Neither calculated nor measured, every value below is a machine-learned model's estimate of what the named method would find. Some random noise has been added.

For sulfur at an interstitial site next to titanium at an interstitial site (S_i–Ti_i) in zinc-blende GaP (F-43m), the binding energy (energy released on pairing) for neutral defects at the ML-DFT-HSE06 level of theory is about 1.9 eV.
For a dopant-vacancy complex of composition BZnV in diamond-cubic germanium (Fd-3m), ML-DFT-HSE06 gives the total binding energy (energy released on assembling the neutral cluster from isolated neutral defects) as about 0.93 eV.
For a system consisting of Mo at an interstitial site bound to a vacancy with four In on neighbouring lattice sites in diamond-cubic Ge (Fd-3m), the ML-DFT-HSE06 interstitial detachment energy (cost of moving the added interstitial far from the cluster, all species neutral) is 1.54 eV.
Evaluating the work of separation for an interface holding Mn impurities at 4.5e14 cm⁻² between Au (111) and Sr-terminated SrHfO3 (101) (remark: not checked against measurements) with ML-DFT-r2SCAN gives 1.1 J/m².
Our ML-DFT-r2SCAN estimate of the interfacial segregation energy for B occupying one Ge site at the interface between Al and Ge (111) (remark: an idealized interface) is -0.3 eV.
Applied to interstitial Hf next to interstitial Mn in C (Fd-3m), ML-DFT-HSE06 gives the pairing energy (energy cost of separating the pair) for neutral pair from neutral constituents as about 6.0 eV.
The ML-DFT-HSE06 binding energy of the complex for neutral defects (positive if bound) for the Sb$_{\mathrm{Ge}}$–Mg$_{\mathrm{Si}}$ center in zinc-blende SiGe (alloy with ordered site occupancy) is about 1.5 eV.
Property: relaxed separation energy per unit area; system: an overlayer of Re (0001) on MgWO4 (-111) with 6.0e14 Mg atoms per square centimetre at the buried interface (remark: this method failed a lab check: a work of adhesion's change between two substrates); ML-r2SCAN+rVV10 value: 1.3 J/m².
Entry for substitutional Te at the interface between Hf2Si and Ge (001) (remark: an idealized interface): ML-DFT-r2SCAN bulk-to-interface transfer energy (dopant energy at the best interface site minus that in the semiconductor) = about -2.1 eV.
Density functional theory with ML-r2SCAN+rVV10 puts the work of separation (relaxed, with the impurity staying on whichever surface gives the lower energy) for Bi (0001) on tetragonal zirconia-type ZrO2 (101) with Cl at a dose of 9.5e14 cm^-2 trapped beneath the film (remark: this method failed a lab check: a work of adhesion's change between two substrates) at 0.4 J/m².
The ML-DFT-HSE06 number for the binding energy (positive if they attract) (between neutral defects) of the Hf_Al–Ta_i center in B3 aluminum arsenide is 1.33 eV.
With the ML-DFT-HSE06 functional, the binding energy (neutral pair from neutral constituents, > 0 is attractive) for the N(i)–P(O) center in zinc oxide (ZnO) works out to 2.4 eV.
Based on ML-DFT-r2SCAN, the interfacial dopant segregation energy for Si occupying one Ge site at the interface between BaSi (relaxed from COD 2311051) and Ge (111) (remark: an idealized interface) is estimated at about 0.6 eV.
We report the ML-DFT-HSE06 pairing energy (isolated defects minus complex) for neutral defects for a Si–Sn defect pair (Si<sub>O</sub>–Sn<sub>Al</sub>) in θ-Al<sub>2</sub>O<sub>3</sub> (C2/m) as 2.8 eV.
